Estimated by a model fitted to DFT

The Cr interstitial as a nearest neighbour of Mo occupying one Ga site in β-Ga2O3 (C2/m) was studied in estimated HSE06, where its reaction energy gain for Mo_Ga(+1) + Cr_i(+2) → Mo_Ga–Cr_i(+3) equals -0.65 eV. The Si_Hf-Ta_Hf complex in hafnon, HfSiO4 was studied in surrogate HSE06 (remark: shallow levels aren't counted), where its ε(+2/+1) above the valence band maximum equals 0.32 eV. Al substituting for Ga adjacent to a vacancy on the Ga sublattice in zinc-blende GaAs was studied in surrogate HSE06, where its binding energy for Al_Ga(0) + v_Ga(0) → Al_Ga–v_Ga(0) equals 0.03 eV. Within ML-HSE06, the +3 state of As(P) diffusing via V(P) in GaP (F-43m) (zinc-blende) is found to have a hopping barrier for long-range diffusion of 2.41 eV. Within estimated DFT-HSE06, interstitial H next to interstitial vanadium (V, which isn't a vacancy) in rutile TiO2 (P42/mnm) (remark: shallow levels aren't counted) is found to have an Ec − ε(+2/+1) of 0.4 eV. Within ML-HSE06, a nearest-neighbor pair of a Li_Si substitution and substitutional hafnium on the silicon sublattice in alpha-quartz SiO2 (P3221) is found to have a binding energy of the neutral pair of 1.72 eV. Within estimated HSE06, a single As atom replacing Al with a single Sn atom replacing Al as its nearest neighbour in wurtzite AlN (P63mc) (remark: shallow levels aren't counted) is found to have a -1/-2 charge-state transition energy above the VBM of 5.29 eV. Within surrogate r2SCAN, substitutional Cu on the C sublattice diffusing with a C vacancy in TiC (rock-salt) is found to have a migration energy of 4.54 eV.